| Compound | Space group | System | Theory | Remark | Result |
|---|---|---|---|---|---|
| Cu4 Te4 Ti1 | #215 | hydrogen at an interstitial site | an ML model of the study of a defect (r²SCAN, against HSE06's band edges) | further charges may be stable | defect formation energy at mid-gap under the most favorable growth conditions 1.68 eV |
| Al2 Ba1 O4 | #193 | barium self-interstitial | an ML model of the study of a defect (r²SCAN, against HSE06's band edges, with one trapped carrier's self-interaction removed) | further charges may be stable | defect formation energy at mid-gap under the most favorable growth conditions -0.43 eV |
| Ge5 Si11 | #8 | aluminum incorporated on the germanium sublattice, growth conditions giving the lowest defect formation energy | ML-r²SCAN with HSE06 band edges | further charges may be stable | formation energy with the Fermi level at midgap 0.36 eV |
| calcium ferrite-type SrIn2O4 | - | nitrogen incorporated on the oxygen sublattice, growth conditions giving the lowest defect formation energy | ML-r²SCAN with HSE06 band edges | further charges may be stable | formation energy with the Fermi level at midgap 2.74 eV |
| As4 Be1 Si2 Zn1 | #82 | carbon incorporated on the arsenic sublattice, growth conditions giving the lowest defect formation energy | ML-r²SCAN with HSE06 band edges | further charges may be stable | formation energy with the Fermi level at midgap 1.62 eV |
| ZrO2 | P42/nmc | Pr on Zr's site | an ML model of the study of a defect (r²SCAN, against HSE06's band edges) | further charges may be stable | defect formation energy at mid-gap under the most favorable growth conditions 0.49 eV |
| Ga4 O8 Ti1 | #12 | manganese incorporated on the gallium sublattice, growth conditions giving the lowest defect formation energy | ML-r²SCAN with HSE06 band edges | further charges may be stable | formation energy with the Fermi level at midgap 0.33 eV |
| Sb2 Se3 | #62 | tin incorporated on the antimony sublattice, growth conditions giving the lowest defect formation energy | ML-r²SCAN+rVV10 with HSE06 band edges | further charges may be stable | formation energy with the Fermi level at midgap 0.22 eV |
| C6H4N2O | #14 | vacancy on the carbon sublattice, growth conditions giving the lowest defect formation energy | ML-r²SCAN with HSE06 band edges | further charges may be stable | formation energy with the Fermi level at midgap 0.56 eV |
| O3 Pb1 Ti1 | #99 | fluorine incorporated on the oxygen sublattice, growth conditions giving the lowest defect formation energy | ML-r²SCAN with HSE06 band edges | further charges may be stable | formation energy with the Fermi level at midgap 0.02 eV |
| As3 Ba3 O1 Ta1 | #62 | iron incorporated on the tantalum sublattice | an ML model of the study of a defect (r²SCAN+rVV10, against HSE06's band edges) | further charges may be stable | defect formation energy at mid-gap under the most favorable growth conditions 1.60 eV |
| Hg2CdGeSe2S2 | C2 | interstitial H | an ML model of the study of a defect (r²SCAN, against HSE06's band edges) | further charges may be stable | defect formation energy at mid-gap under the most favorable growth conditions 0.90 eV |
| Mg2 O4 Si1 | #74 | vacancy on the oxygen sublattice, growth conditions giving the lowest defect formation energy | ML-r²SCAN with HSE06 band edges | further charges may be stable | formation energy with the Fermi level at midgap 2.99 eV |
| Cd2 Mg1 Se3 | #36 | antimony incorporated on the selenium sublattice | an ML model of the study of a defect (r²SCAN+rVV10, against HSE06's band edges) | further charges may be stable | defect formation energy at mid-gap under the most favorable growth conditions 1.43 eV |
| As1 Ga2 Nb2 O12 Y1 | #14 | hydrogen at an interstitial site, growth conditions giving the lowest defect formation energy | ML-r²SCAN with HSE06 band edges | further charges may be stable | formation energy with the Fermi level at midgap 0.07 eV |
| Cd3BeTe4 | P-43m | Al on Be's site, in the growth that favours it most | ML-r²SCAN+rVV10 with HSE06 band edges | further charges may be stable | formation energy with the Fermi level at midgap -0.04 eV |
| CaSrO2 | R-3m | interstitial Cl | an ML model of the study of a defect (r²SCAN, against HSE06's band edges) | further charges may be stable | defect formation energy at mid-gap under the most favorable growth conditions 4.88 eV |
| Be4 C4 Li6 Si5 Sr3 | #215 | hydrogen at an interstitial site, growth conditions giving the lowest defect formation energy | ML-r²SCAN with HSE06 band edges | further charges may be stable | formation energy with the Fermi level at midgap 0.77 eV |
| Hf3 O8 Sn1 | #3 | bromine incorporated on the oxygen sublattice, growth conditions giving the lowest defect formation energy | ML-r²SCAN with HSE06 band edges | further charges may be stable | formation energy with the Fermi level at midgap 2.30 eV |
| B5 C2 | #9 | nitrogen incorporated on the carbon sublattice, growth conditions giving the lowest defect formation energy | ML-r²SCAN with HSE06 band edges | further charges may be stable | formation energy with the Fermi level at midgap 1.61 eV |
| CaMnBeP2 | P21/m | interstitial H | an ML model of the study of a defect (r²SCAN, against HSE06's band edges) | further charges may be stable | defect formation energy at mid-gap under the most favorable growth conditions 1.43 eV |
| Cu2 O5 Ti1 | #63 | carbon incorporated on the oxygen sublattice, growth conditions giving the lowest defect formation energy | ML-r²SCAN with HSE06 band edges | further charges may be stable | formation energy with the Fermi level at midgap 5.50 eV |
| As1 Ga4 Sb3 | #121 | hydrogen at an interstitial site | an ML model of the study of a defect (r²SCAN+rVV10, against HSE06's band edges) | further charges may be stable | defect formation energy at mid-gap under the most favorable growth conditions 1.99 eV |
| Ba1 Mg1 O2 | #63 | praseodymium incorporated on the barium sublattice, growth conditions giving the lowest defect formation energy | ML-r²SCAN with HSE06 band edges | further charges may be stable | formation energy with the Fermi level at midgap -0.96 eV |
| B2 Ba2 Mg1 O6 | #166 | potassium incorporated on the barium sublattice, growth conditions giving the lowest defect formation energy | ML-r²SCAN with HSE06 band edges | further charges may be stable | formation energy with the Fermi level at midgap -1.31 eV |
| Bi1 N1 | #186 | bismuth self-interstitial, growth conditions giving the lowest defect formation energy | ML-r²SCAN with HSE06 band edges | further charges may be stable | formation energy with the Fermi level at midgap 2.92 eV |
| Hf3 O12 Sr4 Ti1 | #2 | fluorine incorporated on the oxygen sublattice, growth conditions giving the lowest defect formation energy | ML-r²SCAN+rVV10 with HSE06 band edges | further charges may be stable | formation energy with the Fermi level at midgap -1.37 eV |
| Be1 Mg1 S1 Te1 | #162 | vacancy on the magnesium sublattice, growth conditions giving the lowest defect formation energy | ML-r²SCAN+rVV10 with HSE06 band edges | further charges may be stable | formation energy with the Fermi level at midgap 0.43 eV |
| Cu1 Hg1 Rh1 S4 Sr1 | #82 | hydrogen at an interstitial site | an ML model of the study of a defect (r²SCAN, against HSE06's band edges) | further charges may be stable | defect formation energy at mid-gap under the most favorable growth conditions 1.10 eV |
| Cu1 Ga1 Se1 Te1 | #9 | magnesium incorporated on the copper sublattice, growth conditions giving the lowest defect formation energy | ML-r²SCAN+rVV10 with HSE06 band edges | further charges may be stable | formation energy with the Fermi level at midgap 0.82 eV |
| Mg1 S1 Se1 Zn1 | #156 | erbium incorporated on the zinc sublattice, growth conditions giving the lowest defect formation energy | ML-r²SCAN with HSE06 band edges | further charges may be stable | formation energy with the Fermi level at midgap 0.41 eV |
| Ca1 Ga4 S7 | #31 | sulfur self-interstitial, growth conditions giving the lowest defect formation energy | ML-r²SCAN with HSE06 band edges | further charges may be stable | formation energy with the Fermi level at midgap 1.02 eV |